Estimated by a model fitted to DFT

According to surrogate r²SCAN+rVV10, the SrMoO4(001)/Hf(0001) interface (remark: this method failed a lab check: a work of adhesion's change between two substrates) has a work of separation of 2.3 J/m².
At the surrogate r²SCAN+rVV10 level, ScNbO4(110) (P2/c) on CuI(110) (F-43m) shows a work of separation of 0.4 J/m².